Surrogate-model predictions

1. alpha-quartz SiO2 in P3221, C on Si's site next to interstitial Si: ML-predicted HSE06 binding energy for C$_{\mathrm{Si}}$[0] + Si$_{\mathrm{i}}$[−1] + e⁻ → (C$_{\mathrm{Si}}$–Si$_{\mathrm{i}}$)[−2] (positive means attraction) 3.31 eV
2. AlN (aluminium nitride), pair made of Zn incorporated on the Al sublattice and Sb incorporated on the Al sublattice: estimated HSE06 binding energy for neutral defects (positive means attraction) 3.33 eV
3. 4H-SiC in P63mc, Se on Si's site next to vanadium (V, which isn't a vacancy) on Si's site: ML-HSE06 binding energy for Fermi level at the conduction band minimum (positive means attraction) 0.44 eV
4. β-gallium sesquioxide in C2/m, pair made of Fe incorporated on the Ga sublattice and B incorporated on the Ga sublattice: surrogate HSE06 binding energy for neutral defects (positive means attraction) 0.08 eV
5. GaN (gallium mononitride), pair made of Be in an interstitial position and Nb incorporated on the Ga sublattice: ML-HSE06 binding energy for Nb$_{\mathrm{Ga}}$[+1] + Be$_{\mathrm{i}}$[+2] → (Nb$_{\mathrm{Ga}}$–Be$_{\mathrm{i}}$)[+3] (positive means attraction) -0.73 eV
6. InGaZnO$_{4}$ (indium gallium zinc oxide) in P2/m, pair made of W incorporated on the Ga sublattice and La incorporated on the In sublattice, alloy in an ordered configuration: ML-HSE06 binding energy for La$_{\mathrm{In}}$[0] + W$_{\mathrm{Ga}}$[+3] → (La$_{\mathrm{In}}$–W$_{\mathrm{Ga}}$)[+3] (positive means attraction) 0.12 eV
7. A-lanthanum sesquioxide, pair made of N in an interstitial position and Si incorporated on the La sublattice: ML-HSE06 binding energy for Si$_{\mathrm{La}}$[+1] + N$_{\mathrm{i}}$[−1] → (Si$_{\mathrm{La}}$–N$_{\mathrm{i}}$)[0] (positive means attraction) 0.91 eV
8. monoclinic ZrO2 in P21/c, Sc on Zr's site next to Te on O's site: surrogate HSE06 binding energy for neutral defects (positive means attraction) 1.93 eV
9. CuAu-type In$_{0.5}$Ga$_{0.5}$As, pair made of Na in an interstitial position and Na incorporated on the In sublattice, alloy in an ordered configuration: ML-HSE06 binding energy for neutral defects (positive means attraction) 1.25 eV
10. ZnO (zinc monoxide), pair made of Y incorporated on the Zn sublattice and Mo incorporated on the Zn sublattice: ML-estimated HSE06 binding energy for neutral defects (positive means attraction) -0.08 eV
11. GaP (gallium monophosphide), pair made of Li incorporated on the Ga sublattice and Ga on the P site: estimated HSE06 binding energy for Ga$_{\mathrm{P}}$[+1] + Li$_{\mathrm{Ga}}$[0] → (Ga$_{\mathrm{P}}$–Li$_{\mathrm{Ga}}$)[+1] (positive means attraction) 2.14 eV
12. C (carbon) in Fd-3m, pair made of a substitutional Si impurity and a substitutional B impurity: ML-HSE06 binding energy for B$_{\mathrm{C}}$[−1] + Si$_{\mathrm{C}}$[0] + h⁺ → (B$_{\mathrm{C}}$–Si$_{\mathrm{C}}$)[0] (positive means attraction) 0.29 eV
13. 2H-moly disulfide in P6$_{3}$/mmc, pair made of Cl in an interstitial position and a missing S atom: ML-predicted HSE06 binding energy for neutral defects (positive means attraction) 2.13 eV
14. HfSiO4 in I41/amd, Al on Hf's site next to a vacancy of O: ML-HSE06 binding energy for Fermi level at the valence band maximum (positive means attraction) 0.68 eV
15. HfO2 in Pca21, B on Hf's site next to Ti on Hf's site: ML-predicted HSE06 binding energy for B$_{\mathrm{Hf}}$[−1] + Ti$_{\mathrm{Hf}}$[0] → (B$_{\mathrm{Hf}}$–Ti$_{\mathrm{Hf}}$)[−1] (positive means attraction) 0.41 eV
16. bixbyite diindium trioxide in Ia-3, pair made of Ti incorporated on the In sublattice and Sc incorporated on the In sublattice: ML-estimated HSE06 binding energy for Sc$_{\mathrm{In}}$[+1] + Ti$_{\mathrm{In}}$[+1] → (Sc$_{\mathrm{In}}$–Ti$_{\mathrm{In}}$)[+2] (positive means attraction) -0.11 eV